Machine-learning estimates, not calculations

{"compound": "SiC", "space_group": "F-43m", "system": "vanadium migration by the interstitial mechanism, 3C, charge +2", "method": "ML-predicted HSE06", "migration barrier [eV]": 2.86}